Surrogate-model predictions

Within ML-predicted r2SCAN+rVV10, hexagonal NdGa2(0001) covered by orthorhombic V6Si5(110) is found to have a W_sep of 3.05 J/m².
Within ML-predicted r2SCAN+rVV10, orthorhombic CaMnO3(010) covered by fcc Cu(110) (remark: this method failed a lab check: work of separation) is found to have a W_sep of 2.05 J/m².
Within ML-predicted r2SCAN+rVV10, bcc Li(100) covered by tetragonal SrGa4(112) is found to have a W_sep of 1.3 J/m².
Within ML-predicted r2SCAN+rVV10, C15 HfMo2(110) covered by hexagonal WB2(0001) is found to have a W_sep of 5.09 J/m².
cubic Cu3Au(111) covered by tetragonal MnIr(101) was studied in ML-predicted r2SCAN+rVV10, where its W_sep equals 3.63 J/m².
Within ML-predicted r2SCAN+rVV10, hexagonal MgB2(10-11) covered by tetragonal CuAu(110) is found to have a W_sep of 2.36 J/m².
a Bi(0001) coating on BeAl2O4(101) (olivine structure) was studied in ML-predicted r2SCAN+rVV10 (remark: this method failed a lab check: a work of adhesion's change between two substrates), where its W_sep equals 0.46 J/m².
I4/mcm Zr2Si(001) on R-3c GaBO3(10-11) was studied in ML-predicted r2SCAN+rVV10 (remark: this method failed a lab check: work of separation), where its W_sep equals 2.74 J/m².
Within ML-predicted r2SCAN+rVV10, orthorhombic BaPd(111) covered by tetragonal NbP(101) is found to have a W_sep of 2.51 J/m².
Within ML-predicted r2SCAN+rVV10, monoclinic Ga4GeO8(20-1) covered by cubic SrSe(100) is found to have a W_sep of 0.54 J/m².
Within ML-predicted r2SCAN+rVV10, cubic FeCo(110) covered by cubic Ta3Al2C(110) is found to have a W_sep of 3.86 J/m².
Within ML-predicted r2SCAN+rVV10, CdSb-type ZnAs(001) covered by tetragonal Hf3Si2(100) (remark: this method failed a lab check: work of separation) is found to have a W_sep of 2.5 J/m².
Within ML-predicted r2SCAN+rVV10, MAX-phase V2GaC(10-10) covered by hexagonal Ti2GaC(10-10) is found to have a W_sep of 4.78 J/m².
a Cr(110) coating on SiO2(001) (α-cristobalite structure) was studied in ML-predicted r2SCAN+rVV10 (remark: this method failed a lab check: a work of adhesion's change between two substrates), where its W_sep equals 2.47 J/m².
Within ML-predicted r2SCAN+rVV10, tetragonal SnO2(110) covered by L12 VIr3(111) (remark: this method failed a lab check: work of separation) is found to have a W_sep of 1.83 J/m².
Within ML-predicted r2SCAN+rVV10, hexagonal Mg(10-10) covered by cubic LaRu2(111) is found to have a W_sep of 1.91 J/m².
Within ML-predicted r2SCAN+rVV10, CsCl-type PrHg(110) covered by hexagonal Ti2InN(0001) is found to have a W_sep of 2.7 J/m².
Within ML-predicted r2SCAN+rVV10, cubic RbGeI3(100) covered by B27-TiB(001) (remark: this method failed a lab check: work of separation) is found to have a W_sep of 1.72 J/m².
orthorhombic LiC(011) covered by rhombohedral NaTmS2(10-14) was studied in ML-predicted r2SCAN+rVV10, where its W_sep equals 0.53 J/m².
Within ML-predicted r2SCAN+rVV10, fcc Cu(111) covered by trigonal NiTe2(0001) is found to have a W_sep of 1.56 J/m².
Within ML-predicted r2SCAN+rVV10, P312 SrGeTeO6(11-20) on Pnma BeAl2O4(100) is found to have a W_sep of 2.08 J/m².
Within ML-predicted r2SCAN+rVV10, cubic NiAl(110) covered by orthorhombic SrRuO3(010) is found to have a W_sep of 2.7 J/m².
rhombohedral RbLuSe2(0001) covered by tetragonal HfH2(101) was studied in ML-predicted r2SCAN+rVV10 (remark: this method failed a lab check: work of separation), where its W_sep equals 0.24 J/m².
tetragonal Sr3Ti2O7(001) covered by zinc-blende ZnTe(100) was studied in ML-predicted r2SCAN+rVV10, where its W_sep equals 0.64 J/m².
Ir(111) on Nb-ended Nb2AlC(0001) (211 MAX structure) was studied in ML-predicted r2SCAN+rVV10 (remark: this method has passed no lab check, and failed one on pairs that react), where its W_sep equals 6.22 J/m².
Within ML-predicted r2SCAN+rVV10, cubic Li2S(110) covered by cubic Cu3TaS4(110) is found to have a W_sep of 0.78 J/m².
Within ML-predicted r2SCAN+rVV10, cubic CsH(100) covered by hexagonal NbSe2(0001) (remark: this method failed a lab check: work of separation) is found to have a W_sep of 0.42 J/m².
Within ML-predicted r2SCAN+rVV10, Pnma BaCu2Se2(100) on F-43m BeS(110) is found to have a W_sep of 0.54 J/m².
C2/m Hf2Te(001) on P42/mnm RuO2(100) was studied in ML-predicted r2SCAN+rVV10, where its W_sep equals 2.07 J/m².
Within ML-predicted r2SCAN+rVV10, Im-3m Mo(110) on P-31m CdAs2O6(10-11) (remark: this method failed a lab check: work of separation) is found to have a W_sep of 2.94 J/m².
Within ML-predicted r2SCAN+rVV10, rhombohedral RbLaO2(10-14) covered by cubic TbHg(111) (remark: this method failed a lab check: work of separation) is found to have a W_sep of 0.98 J/m².
rock-salt KH(110) covered by cubic V3Ge(100) was studied in ML-predicted r2SCAN+rVV10 (remark: this method failed a lab check: work of separation), where its W_sep equals 1.14 J/m².